Estimated by a model fitted to DFT

With surrogate HSE06 hybrid DFT, we obtain for the P–In complex (PSe–InW) in 2H-tungsten diselenide a complex binding energy for neutral defects (positive means attraction) of 0.46 eV.